We used a machine-learned model to estimate what the named method would give for every value below; these are not calculations or measurements. Some random noise has been added.

If you need the relaxed separation work for Pb(111) on Ta-terminated Ta2AlC(0001) with 8.2 S atoms per square nanometre between them (remark: this method has passed no lab check, and failed one on pairs that react), ML-predicted r2SCAN+rVV10 gives 0.6 J/m².
In this work, the work of separation for Ag(001)/MoO2(100) with N at 3.7 atoms per nm² between film and substrate (remark: not checked against measurements) at the ML-predicted r2SCAN level is 0.77 J/m².
For reference, the ML-predicted r2SCAN+rVV10 relaxed separation work (lower of the values for leaving the impurity on the film or on the substrate) for the Pd(111)-on-baddeleyite-structured ZrO2(111) interface carrying 0.80 ML of Mn (remark: this method failed a lab check: a work of adhesion's change between two substrates) is 2.1 J/m².
The ML-predicted r2SCAN value of the relaxed work of separation (cost per unit area of detaching the film, with the impurity on the more favourable face) for the La(111)/Ti2N(101) boundary decorated with B impurities at 4.4e14 cm⁻² (remark: not checked against measurements) is about 2.44 J/m².
The ML-predicted r2SCAN+rVV10 value of the relaxed separation work for NbSi2(0001) covered first with H at 7.6 atoms per nm² and then with In(101) (remark: this method has passed no lab check, and failed one on pairs that react) is about 1.19 J/m².
The ML-predicted r2SCAN number for the relaxed interfacial work of separation of Al(001) bonded to β-gallia-structured Ga2O3(010) with H at a coverage of 1.08 ML in between (remark: not checked against measurements) is 1.0 J/m².
Using ML-predicted r2SCAN+rVV10, we find that the relaxed work of separation (cost per unit area of detaching the film, with the impurity on the more favourable face) for Ga(010) on WSi2(001) with 1.3e15 O atoms per square centimetre where the two meet (remark: this method has passed no lab check, and failed one on pairs that react) is about 0.8 J/m².
For a system consisting of Pd(001)/IrO2(110) with 0.23 ML of O between film and substrate (remark: not checked against measurements), the ML-predicted r2SCAN work of separation after relaxation is about 2.05 J/m².
For the relaxed separation work (lower of the values for leaving the impurity on the film or on the substrate) for the Pd(111)/VB(111) interface with a sheet density of 2.9e14 S atoms per cm² (remark: not checked against measurements), the ML-predicted r2SCAN value is 2.3 J/m².
Turning to Al(001)/MgO(001) with Mg at an areal density of 11.4 nm^-2 between film and substrate (remark: this method failed a lab check: a work of adhesion's change between two substrates), the ML-predicted r2SCAN+rVV10 relaxed separation energy per unit area amounts to 0.5 J/m².
Applied to RuAl(110) on Y-terminated YB2(11-21) with Ti at 5.6 atoms per nm² where the two meet (remark: this method has passed no lab check, and failed one on pairs that react), ML-predicted r2SCAN+rVV10 gives the relaxed separation energy per unit area as about 3.1 J/m².
Note on an interface holding Cl at a coverage of 0.29 ML between Zn(0001) and V-terminated V3Si(111) (remark: not checked against measurements): work of separation after relaxation with ML-predicted r2SCAN is 0.2 J/m².
Based on ML-predicted r2SCAN+rVV10, the relaxed work of separation (cost per unit area of detaching the film, with the impurity on the more favourable face) for Pd(001) on baddeleyite-structured ZrO2(-111) with 9.0 F atoms per square nanometre where the two meet (remark: this method failed a lab check: a work of adhesion's change between two substrates) is estimated at about 1.69 J/m².
The relaxed separation work (lower of the values for leaving the impurity on the film or on the substrate) that ML-predicted r2SCAN+rVV10 assigns to B-terminated Ta2B(001) coated with K(110), with 3.0e14 atoms/cm² of Ti at the boundary (remark: this method has passed no lab check, and failed one on pairs that react) is 1.2 J/m².
The entry for the Na(110)/corundum-structured Al2O3(0001) boundary decorated with O at 10.2 atoms per nm² (remark: not checked against measurements) records the ML-predicted r2SCAN relaxed interfacial work of separation as 1.6 J/m².
For reference, the ML-predicted r2SCAN relaxed film-substrate work of separation for an interface holding 3.3 atoms/nm² of S between Pd(111) and corundum-structured In2O3(11-20) (remark: not checked against measurements) is 0.5 J/m².
